Estimates for ideal, clean interfaces

According to ML-predicted r²SCAN+rVV10, C2/c V2Se9(110) on Pnnm InS(101) has a work of separation per unit area of 0.36 J/m^2.
According to ML-predicted r²SCAN+rVV10, P-6m2 GaSe(0001) on an I-42d AgAlS2(110) substrate has a work of separation per unit area of 0.22 J/m^2.
At the ML-predicted r²SCAN+rVV10 level, Rh(111) on a HfGeO4(112) (scheelite structure) substrate (remark: this method failed a lab check: a work of adhesion's change between two substrates) shows an interface separation energy of 2 J/m^2.
At the ML-predicted r²SCAN+rVV10 level, P-6m2 TaN(11-20) on a Fd-3m ScNi2(110) substrate shows a work of separation per unit area of 4.17 J/m^2.
According to ML-predicted r²SCAN+rVV10, Fm-3m Mg2Sn(111) on a R-3m LiCoO2(0001) substrate has a work of separation per unit area of 1.31 J/m^2.
At the ML-predicted r²SCAN+rVV10 level, Pnma Ni3B(001) on a Pm-3n V3Sb(110) substrate shows a work of separation per unit area of 5.7 J/m^2.
At the ML-predicted r²SCAN+rVV10 level, P4/nmm ZrS(001) on a Pnnm CuSe2(010) substrate shows a work of separation per unit area of 0.64 J/m^2.
At the ML-predicted r²SCAN+rVV10 level, Pm-3m RuAl(110) on Immm Ti3B4(001) shows a work of separation per unit area of 4.1 J/m^2.
According to ML-predicted r²SCAN+rVV10, P42/mnm Ti2N(210) on Im-3m Na(110) has a work of separation per unit area of 1.08 J/m^2.
According to ML-predicted r²SCAN+rVV10, P4/mmm FeNi(101) on a Fm-3m PbS(110) substrate (remark: this method failed a lab check: work of separation) has a work of separation per unit area of 1.66 J/m^2.
At the ML-predicted r²SCAN+rVV10 level, P42/nmc HgI2(001) on P-6m2 GaSe(0001) shows a work of separation per unit area of 0.19 J/m^2.
At the ML-predicted r²SCAN+rVV10 level, Pm-3m KMgF3(100) on a Fm-3m AgCl(100) substrate shows a work of separation per unit area of 0.69 J/m^2.
According to ML-predicted r²SCAN+rVV10, P6/mmm YGa2(0001) on a P6_3/mmc Ti2InN(0001) substrate has a work of separation per unit area of 3.92 J/m^2.
At the ML-predicted r²SCAN+rVV10 level, P6_3/mmc Ti2InN(0001) on a Cmcm BaPd(010) substrate shows a work of separation per unit area of 1.46 J/m^2.
According to ML-predicted r²SCAN+rVV10, P63/mmc Ti2AlN(0001) on Fm-3m LaN(100) (remark: this method failed a lab check: work of separation) has a work of separation per unit area of 2.63 J/m^2.
At the ML-predicted r²SCAN+rVV10 level, Fm-3m ZrC(100) on a R-3 CrBr3(0001) substrate (remark: this method failed a lab check: work of separation) shows a work of separation per unit area of 0.51 J/m^2.
According to ML-predicted r²SCAN+rVV10, Fd-3m ZrW2(110) on Pnnm CaBr2(110) (remark: this method failed a lab check: work of separation) has a work of separation per unit area of 0.87 J/m^2.
According to ML-predicted r²SCAN+rVV10, R-3m Bi2Se3(0001) on an Immm Li2PdO2(001) substrate has a work of separation per unit area of 0.39 J/m^2.
At the ML-predicted r²SCAN+rVV10 level, I4/mcm CuAl2(110) on a Fm-3m YH2(111) substrate shows a work of separation per unit area of 1.63 J/m^2.
According to ML-predicted r²SCAN+rVV10, P6_3/mmc Mg(0001) on a Cmcm Y3Ge4(001) substrate has a work of separation per unit area of 1.39 J/m^2.
According to ML-predicted r²SCAN+rVV10, P6_222 NbSi2(0001) on a P6_3/mcm Sc5Ge3(0001) substrate has a work of separation per unit area of 3.02 J/m^2.
According to ML-predicted r²SCAN+rVV10, Pb(001) on an Al2O3(100) (β-gallia structure) substrate (remark: this method failed a lab check: a work of adhesion's change between two substrates) has an interface separation energy of 0.36 J/m^2.
At the ML-predicted r²SCAN+rVV10 level, Pmmn Cu3Sn(100) on a Fm-3m ThN(100) substrate shows a work of separation per unit area of 1.97 J/m^2.
According to ML-predicted r²SCAN+rVV10, R-3m Ti8C5(0001) on a Fd-3m LaRh2(111) substrate has a work of separation per unit area of 3.19 J/m^2.
According to ML-predicted r²SCAN+rVV10, P4/nmm AgLaOS(102) on a F-43m GaP(100) substrate has a work of separation per unit area of 1 J/m^2.
At the ML-predicted r²SCAN+rVV10 level, I-42m Ag2BaGeS4(110) on a Cmcm NaAlF4(010) substrate shows a work of separation per unit area of 0.27 J/m^2.
At the ML-predicted r²SCAN+rVV10 level, Pnma Ni2Si(100) on a P6_3/mmc Sm(0001) substrate shows a work of separation per unit area of 3.43 J/m^2.
According to ML-predicted r²SCAN+rVV10, Fm-3m Co2MnSi(110) on a P2_1/m Pt6Si5(001) substrate has a work of separation per unit area of 3.46 J/m^2.
At the ML-predicted r²SCAN+rVV10 level, Im-3m Na(100) on a P6/mmm YSi2(10-11) substrate shows a work of separation per unit area of 0.8 J/m^2.
According to ML-predicted r²SCAN+rVV10, Pm-3m Na3OCl(110) on a Fd-3m La2Hf2O7(110) substrate has a work of separation per unit area of 0.91 J/m^2.
At the ML-predicted r²SCAN+rVV10 level, P6_3/mmc Ti(10-10) on a Pnma CaZrO3(010) substrate (remark: this method failed a lab check: work of separation) shows a work of separation per unit area of 2.5 J/m^2.
At the ML-predicted r²SCAN+rVV10 level, Pm-3m TiRu(110) on a P-3m1 BaMg2P2(0001) substrate (remark: this method failed a lab check: work of separation) shows a work of separation per unit area of 1.84 J/m^2.